At the ML-r2SCAN meta-GGA level, Mn2Pt8Se (space group P4/mmm) shows an imaginary part of the interband dielectric function at 1.5 eV of 37.8.
According to ML-r2SCAN meta-GGA, Ag$_{2}$NiZr (space group P4/mmm) has an imaginary part of the interband dielectric function at 1.5 eV of 23.4.
At the ML-r2SCAN meta-GGA level, ZrTi$_{3}$Nb$_{9}$Sn$_{3}$Ge$_{3}$Mo$_{9}$ (space group I4/m) shows an imaginary part of the interband dielectric function at 1.5 eV of 34.0.
At the ML-r2SCAN meta-GGA level, Ni$_{5}$NaGe$_{3}$ (space group Cmcm) shows an imaginary part of the interband dielectric function at 1.5 eV of 24.2.
At the ML-r2SCAN meta-GGA level, Mg2PdSc2 (space group C2/c) shows an imaginary part of the interband dielectric function at 1.5 eV of 20.1.
At the ML-r2SCAN meta-GGA level, WRu$_{2}$OsInSc (space group P4/nmm) shows an imaginary part of the interband dielectric function at 1.5 eV of 28.0.
At the ML-r2SCAN meta-GGA level, PdMgY (space group P-62m) shows an imaginary part of the interband dielectric function at 1.5 eV of 19.6.
At the ML-r2SCAN meta-GGA level, Sc$_{4}$Cu$_{3}$B$_{4}$Ru (space group I-42m) shows an imaginary part of the interband dielectric function at 1.5 eV of 20.7.
According to ML-r2SCAN meta-GGA, SbTiW4 (space group F-43m) has an imaginary part of the interband dielectric function at 1.5 eV of 30.2.
At the ML-r2SCAN meta-GGA level, Ac2Hf7Si2N9 (space group R-3m) shows an imaginary part of the interband dielectric function at 1.5 eV of 16.7.
According to ML-r2SCAN meta-GGA, Bi$_{9}$Ti$_{12}$TaHfSr$_{2}$As$_{4}$ (space group P2/m) has an imaginary part of the interband dielectric function at 1.5 eV of 19.9.
At the ML-r2SCAN meta-GGA level, GaAg$_{4}$ (space group I4/m) shows an imaginary part of the interband dielectric function at 1.5 eV of 10.9.
According to ML-r2SCAN meta-GGA, Al$_{3}$Ga$_{3}$La$_{2}$ (space group P-6m2) has an imaginary part of the interband dielectric function at 1.5 eV of 41.6.
According to ML-r2SCAN meta-GGA, TiBa$_{3}$ (space group P6$_{3}$/mmc) has an imaginary part of the interband dielectric function at 1.5 eV of 17.9.
According to ML-r2SCAN+rVV10, Al3YAs4 (space group Cmmm) has an imaginary part of the interband dielectric function at 1.5 eV of 5.38.
According to ML-r2SCAN meta-GGA, AlAg$_{2}$Si$_{2}$ (space group P2$_{1}$/m) has an imaginary part of the interband dielectric function at 1.5 eV of 25.5.
At the ML-r2SCAN meta-GGA level, Pt8Zn2Bi (space group P4/mmm) shows an imaginary part of the interband dielectric function at 1.5 eV of 44.0.
According to ML-r2SCAN meta-GGA, ZnAu$_{3}$Sr (space group P2$_{1}$/m) has an imaginary part of the interband dielectric function at 1.5 eV of 22.7.
At the ML-r2SCAN meta-GGA level, Ir$_{2}$V$_{2}$NbTi$_{4}$ (space group Pm) shows an imaginary part of the interband dielectric function at 1.5 eV of 40.3.
According to ML-r2SCAN meta-GGA, La3PtGe (space group P21/m) has an imaginary part of the interband dielectric function at 1.5 eV of 22.9.
According to ML-r2SCAN meta-GGA, RhInPt$_{2}$Ca (space group P4/nmm) has an imaginary part of the interband dielectric function at 1.5 eV of 27.3.
According to ML-r2SCAN meta-GGA, NbTa$_{3}$Ca$_{2}$Si$_{6}$ (space group P2$_{1}$/c) has an imaginary part of the interband dielectric function at 1.5 eV of 22.3.
At the ML-r2SCAN meta-GGA level, Ta$_{2}$GeCu (space group P4/mmm) shows an imaginary part of the interband dielectric function at 1.5 eV of 24.4.
According to ML-r2SCAN meta-GGA, Pt$_{2}$InZnTi (space group P-1) has an imaginary part of the interband dielectric function at 1.5 eV of 26.4.
At the ML-r2SCAN meta-GGA level, Ag$_{2}$GaInV$_{4}$ (space group P-3m1) shows an imaginary part of the interband dielectric function at 1.5 eV of 20.3.
At the ML-r2SCAN meta-GGA level, V6RhAu (space group Pm-3) shows an imaginary part of the interband dielectric function at 1.5 eV of 52.3.
According to ML-r2SCAN meta-GGA, CuNi$_{3}$Co$_{4}$ (space group P-6m2) has an imaginary part of the interband dielectric function at 1.5 eV of 31.7.
According to ML-r2SCAN meta-GGA, Rh$_{2}$NbHf (space group P4/mmm) has an imaginary part of the interband dielectric function at 1.5 eV of 29.9.
According to ML-r2SCAN meta-GGA, ZrSc$_{2}$YO$_{4}$ (space group P2/m) has an imaginary part of the interband dielectric function at 1.5 eV of 10.7.
At the ML-r2SCAN+rVV10 level, InMgCu$_{2}$Te$_{4}$ (space group I-42m) shows an imaginary part of the interband dielectric function at 1.5 eV of 1.27.
According to ML-r2SCAN meta-GGA, AuNiRuP2 (space group I-4m2) has an imaginary part of the interband dielectric function at 1.5 eV of 22.8.
According to ML-r2SCAN meta-GGA, Hf$_{3}$Ca$_{12}$Si$_{7}$Ge$_{4}$ (space group P-1) has an imaginary part of the interband dielectric function at 1.5 eV of 14.5.